{"formula": "monolayer h-BN on In(101)", "xc": "ML-r²SCAN+rVV10", "unrelaxed work of adhesion [J/m²]": 0.3}